Rough figures, taken from calculations and perturbed at random.

At the approximate DFT-r2SCAN level, the binding energy (positive if bound) for C_{Al}^• + Ca_{Al}^• -> (C_{Al}-Ca_{Al})^•• for the C_{Al}-Ca_{Al} complex in α-aluminum(III) oxide (R-3c) (remark: the host may rearrange around C_Al–Ca_Al(+2)) is 0.67 eV.
Applied to interstitial H next to interstitial H in zinc-blende ZnS (F-43m), approximate DFT-HSE06 gives the binding energy (positive if bound) for neutral pair from neutral constituents as 3.79 eV.
Entry for Zr solute in Al at 450 K: approximate DFT-r2SCAN segregation energy at the most favorable site = about -0.6 eV.
For the F_{O}-Y_{Zr} complex in baddeleyite (zirconium(IV) oxide), the lowest energy found relative to the nearest-neighbour configuration for defects 3.96 Å apart in charge state 0 at the approximate DFT-r2SCAN level of theory is about 0.1 eV.
According to approximate DFT-HSE06, the peak energy of the highest guest-atom jump for diffusion of the Ga_{Be}-V_{Be} complex in BeO (beryllium monoxide) (P63mc, wurtzite, q = -1) equals about 0.93 eV.
With approximate DFT-HSE06, the metastable trap depth Ec − Et (+2/+3) for the Al_{Hf}-C_{O} complex in ordered Hf0.5Zr0.5O2 (Pc, ordered alloy) is 1.66 eV.
Note that the approximate DFT-r2SCAN activation energy of the diffusion coefficient for diffusion of the Pd_{Mo}-V_{Mo} complex in Mo (molybdenum) (Im-3m, bcc) is about 3.80 eV.
In the approximate r2SCAN+rVV10 with HSE06 band edges description of C2221 BaNb2O6(010) on Cc Cu2SiSe3(010), the valence band offset (BaNb2O6 relative to Cu2SiSe3) is -3.2 eV.
The table lists the approximate DFT-r2SCAN GB segregation free energy for Sb solute in Mo at 400 K as -1.10 eV.
The value we adopt for the approximate DFT-r2SCAN unrelaxed interfacial separation energy per unit area of Ni3Mo on amorphous HfO2 (remark: a learned potential made the glass) is 2.00 J m-2.
With the approximate DFT-HSE06 functional, the metastable trap level Et − Ev (+2/+3) for the V_{O}-V_{O} complex in wurtzite zinc monoxide works out to 0.5 eV.
The approximate DFT-r2SCAN data give the interfacial segregation energy relative to bulk Si0.75Ge0.25 for Tl_Ge or Tl_Si at the interface between Si and the Si0.75Ge0.25(001) substrate (0.83×10¹⁴/cm²) (remark: the alloy is an ordered stand-in) as about 0.02 eV.
For the migration barrier along [0 0 1] of interstitial S (S_{i}) diffusion in GeO2 (germanium(IV) oxide) (P3121, α-quartz, q = 0), approximate DFT-r2SCAN yields 0.37 eV.
